Rough figures, taken from calculations and perturbed at random

We ran approximate HSE06 on the V_{Si}–B_{C} pair in zincblende SiC (remark: B_C–v_Si(0) can rearrange into a lower defect; B_C–v_Si(-1) can rearrange into a lower defect) and found that its (-/0) charge transition level above the VBM is 1.31 eV. When N on Si's site next to interstitial O in diamond cubic Si in Fd-3m is calculated with approximate HSE06, the (0/+) charge transition level above the VBM is 0.45 eV. We ran approximate HSE06 on the Hᵢ–Hf_{Zr} pair in m-ZrO₂ and found that its binding energy (positive means attraction) for neutral defects is -0.16 eV. We ran approximate HSE06 on the Hᵢ–Sr_{La} pair in rhombohedral LaAlO₃ in R3̄c and found that its (2-/0) charge transition level below the CBM is 0.68 eV.